Estimates, from a fitted model

compound | ML-estimated band gap [eV]
Cu2B2SbO3F9 = 3.59
FeH3 = 2.78
Ti2CoO4 = 1.30
Cu3N0.97Cl0.03O0.396 = 1.66
KIn2Se3Br = 2.26
CrSe4Sr = 1.02
Ho3Al6Ga3CuO19 = 3.46
Ga2Ge0.01Si0.99PbSe6 = 2.18
K0.8Rb0.2H3Se2O6 = 4.78
FeNd4OS5.4Se0.6 = 1.38
Ca2Ir3O8 = 0.24
Na15Sb2As3Se6S9 = 2.29
AlP0.95Bi0.05 (F-43m) = 2.12
Nd5S9As2Br2.7F0.3 = 2.38
Ca0.9Ru0.1O6ReSr2 = 0.88
MoPb1.8Mg0.2O5 = 3.71